Compound & Space group & Method & Maximum longitudinal piezoelectric voltage coefficient [mV m/N] \\
\hline
GaAu3C2N6 & P213 & ML-r2SCAN meta-GGA & 11 \\